formula & symmetry & method & reflectance at the dip [%] \\
\hline
cubic Ho$_5$K$_{24}$ & I-43m, no. 217 & ML-r2SCAN meta-GGA & 42.0 \\
orthorhombic Sc$_2$OsSn & Pmma, no. 51 & ML-r2SCAN+rVV10 & 47.6 \\
tetragonal Pt$_2$MnIn & I4/mmm, no. 139 & ML-r2SCAN meta-GGA & 46.3 \\
hexagonal TiVGaC & P6$_3$mc, no. 186 & ML-r2SCAN meta-GGA & 45.9 \\
KCe2Se6 & Immm & ML-r2SCAN+rVV10 & 20.6 \\
trigonal Sr$_3$Mg$_3$TiAl$_8$Pd$_6$ & P-3m1, no. 164 & ML-r2SCAN meta-GGA & 47.1 \\
triclinic Ta$_7$Fe$_2$B$_8$Pt$_4$ & P-1, no. 2 & ML-r2SCAN meta-GGA & 48.3 \\
orthorhombic YIrZn & Cmcm, no. 63 & ML-r2SCAN meta-GGA & 43.5 \\
orthorhombic SrInGa$_4$ & Immm, no. 71 & ML-r2SCAN meta-GGA & 65.1 \\
tetragonal MgBe$_2$Zn$_4$ & P4$_2$/mnm, no. 136 & ML-r2SCAN meta-GGA & 69.6 \\
Ca2Ni3PdSi4 & P-4m2 & ML-r2SCAN meta-GGA & 41.0 \\
hexagonal Zr$_3$Sn$_2$Au$_3$ & P-62m, no. 189 & ML-r2SCAN meta-GGA & 45.3 \\
trigonal Dy$_2$Pt$_4$InAl & P-3m1, no. 164 & ML-r2SCAN meta-GGA & 39.6 \\
cubic SrCu$_3$Rh$_4$O$_{12}$ & Im-3, no. 204 & ML-r2SCAN+U & 30.3 \\
hexagonal Ba$_{12}$Zr$_5$Ta$_3$Al$_6$Sn$_{10}$ & P-6m2, no. 187 & ML-r2SCAN meta-GGA & 41.6 \\
orthorhombic RaHfTe$_3$ & C222$_1$, no. 20 & ML-r2SCAN+rVV10 & 28.3 \\